an ML model of a dielectric-dependent hybrid with spin–orbit coupling predicts that the KSb$_{0.75}$Ta$_{0.25}$O$_{3}$/CaGe$_{0.5}$Sn$_{0.5}$O$_{3}$ interface grown on PrScO$_{3}$(001) (remark: this method failed a lab check) has a VBO (KTa$_{0.25}$Sb$_{0.75}$O$_{3}$ − CaSn$_{0.5}$Ge$_{0.5}$O$_{3}$) of 0.04 eV.
ML-r²SCAN+rVV10 predicts that WSi$_{2}$N$_{4}$ monolayer/Td-MoTe$_{2}$ has a work of separation without relaxation of 0.27 J/m2.
ML-r²SCAN+rVV10 with HSE06 band edges gives Bi$_{2}$Te$_{3}$(0001) [R-3m] deposited on GdGaO$_{3}$(001) [Pnma] (remark: 4f levels left out) a VBO (Bi$_{2}$Te$_{3}$ − GdGaO$_{3}$) of 1.84 eV.
ML-r²SCAN with HSE06 band edges predicts that substitutional N on the O site in Ca$_{6}$ZrO$_{8}$ [Fm-3m, no. 225] (remark: further charges may be stable) has an acceptor ionization energy (0/1−) of 2.40 eV.
ML-HSE06 with spin–orbit coupling gives the Mg$_{0.25}$Zn$_{0.75}$Se/Ga$_{0.25}$In$_{0.75}$As interface grown on GaP(001) (remark: this method failed a lab check) a CBO (In$_{0.75}$Ga$_{0.25}$As − Zn$_{0.75}$Mg$_{0.25}$Se) of -0.67 eV.
ML-HSE06 predicts that substitutional Li on the Ca site in NaCaB$_{5}$O$_{9}$ [P2$_{1}$/c, no. 14] (remark: further charges may be stable) has an acceptor ionization energy (0/1−) of 1.03 eV.
ML-r²SCAN+rVV10 predicts that amorphous P48Se38S14 (remark: a learned potential made the glass) has an E of 15.5 GPa.
ML-r2SCAN gives Ca$_{6}$CoZn$_{2}$ [P-62m, no. 189] a heat of formation of -0.01 eV atom⁻¹.
ML-HSE06 gives the K$_{7}$TaAs$_{4}$(001) surface [Pmn2$_{1}$, no. 31] (from the bulk band edges) an ionization energy of 2.43 eV.
ML-r²SCAN+rVV10 predicts that ordered Al$_{0.75}$In$_{5.25}$Bi$_{2}$Ir [P-4m2, no. 115] has a heat of formation of -0.09 eV atom⁻¹.
ML-r²SCAN+rVV10 gives amorphous In35Al24Zn21Sn20 oxide (remark: a learned potential made the glass) an E of 116 GPa.
ML-r2SCAN predicts that Ga$_{4}$NbO$_{8}$ [C2/m, no. 12] has an electron effective mass m* of 3.1 m₀.
ML-r2SCAN predicts that CaFe2Te2 [C2/c] has a heat of formation of -0.54 eV atom⁻¹.
ML-r2SCAN gives the AgB$_{4}$O$_{6}$H(001) surface [C2, no. 5] (from the bulk band edges) an ionization energy of 5.76 eV.
ML-RPBE gives the (02-21) surface of ZrTi6In4 [R-3m] a H adsorption energy (RPBE) of -1.07 eV.
ML-r2SCAN gives NaPt$_{5}$Be$_{4}$ [Pmmm, no. 47] a bulk modulus K of 151 GPa.
ML-r²SCAN+rVV10 gives Fr4YInSb2Cl15 [P-1, #2] a hole effective mass m$_{h}$* of 2.92 m₀.
ML-r2SCAN gives CaZn2F6 [P-31m] an electron effective mass m* of 0.54 m₀.
ML-r2SCAN predicts that PtCoO2 on Ge(001) has a γ$_{int}$ of -1.77 J/m2.
ML-r2SCAN predicts that the Be$_{3}$Al$_{21}$Ga$_{26}$As$_{27}$Pt(110) surface [F-43m, no. 216] has a work function Φ of 4.63 eV.
ML-DD-RSH-CAM with spin-orbit coupling predicts that BaSr$_{9}$LaNb$_{4}$BiO$_{24}$ [P2$_{1}$/c, no. 14] has a predicted band gap of 5.01 eV.
ML-HSE06 predicts that Na$_{15}$Mg$_{4}$In$_{7}$Sn$_{4}$O$_{30}$ [C2, no. 5] has a predicted band gap of 4.02 eV.
ML-r2SCAN predicts that the Ni$_{3}$Cu$_{4}$Ge$_{2}$(11-21) surface [P-62m, no. 189] has a work function Φ of 4.79 eV.
ML-r²SCAN+rVV10 with HSE06 band edges predicts that the RhSi(110) [P2$_{1}$3]/MgNb$_{2}$O$_{6}$(100) [Pbcn] interface (remark: this method failed a lab check) has an n-type Schottky barrier of 1.49 eV.